At the ML-DFT (r2SCAN) level, Y2ScAlO [P4/mmm] shows an absorptance averaged over the solar spectrum in the opaque limit of 46 %.

According to ML-DFT (r2SCAN), ZnK7Ba2 [P-4m2] has an absorptance averaged over the solar spectrum in the opaque limit of 30 %.

According to ML-DFT (r2SCAN), GaCo14Ta [Cmmm] has an absorptance averaged over the solar spectrum in the opaque limit of 35 %.

According to ML-r²SCAN+rVV10, HfOs2Ge [Fm-3m] has an absorptance averaged over the solar spectrum in the opaque limit of 52 %.

According to ML-DFT (r2SCAN), W5La6Sb [I4/mmm] has an absorptance averaged over the solar spectrum in the opaque limit of 43 %.

At the ML-DFT (r2SCAN) level, Ti7Y3Ge7 [I-42d] shows an absorptance averaged over the solar spectrum in the opaque limit of 50 %.

According to ML-DFT (r2SCAN), Au3Mg2Zn2 [C2/m] has an absorptance averaged over the solar spectrum in the opaque limit of 21 %.

According to ML-DFT (r2SCAN), LaZn3Si11Ir6 [C2/m] has an absorptance averaged over the solar spectrum in the opaque limit of 54 %.

At the ML-DFT (r2SCAN) level, Y5TeSe4 [C2/m] shows an absorptance averaged over the solar spectrum in the opaque limit of 35 %.

At the ML-DFT (r2SCAN) level, Pt3IrSr2Ge4 [P-4m2] shows an absorptance averaged over the solar spectrum in the opaque limit of 39 %.

According to ML-DFT (r2SCAN), MoCu2O3 [P4mm] has an absorptance averaged over the solar spectrum in the opaque limit of 65 %.

At the ML-r²SCAN+rVV10 level, Sc4AuPt3Ba2 [P-4m2] shows an absorptance averaged over the solar spectrum in the opaque limit of 45 %.